## V3Zr/a-SiO2 interface
ML-r2SCAN results
remark: a learned potential made the glass; this method failed a lab check
metal gate effective work function: 3.67 eV